ML estimates for real and hypothetical materials (not simulated directly)

Calculations on CuZnAlTe3 in Cm with ML-r²SCAN+rVV10 yield a m_dh* of 0.98 m₀.

With ML-DFT-r2SCAN, we obtain for AgBiGe2S6 in C2/c a m_dh* of 1.99 m₀.

With ML-DFT-r2SCAN, we obtain for BaTiF6 in Fm-3m a m_dh* of 32.2 m₀.

Calculations on K2TlPuCl6 in P21/c, monoclinic with ML-r²SCAN+U+rVV10 yield a m_dh* of 19.4 m₀.

Calculations on cubic strontium magnesium tungstate with ML-DFT-r2SCAN yield a m_dh* of 6.6 m₀.

Calculations on SrNbGe2Se2O11 in P1, triclinic with ML-DFT-r2SCAN yield a m_dh* of 10.0 m₀.

With ML-r²SCAN+rVV10, we obtain for Hf4H16N10O6S in P-1, triclinic a m_dh* of 5.8 m₀.

Calculations on BaRa3Te4O12 in P21, monoclinic with ML-DFT-r2SCAN yield a m_dh* of 4.0 m₀.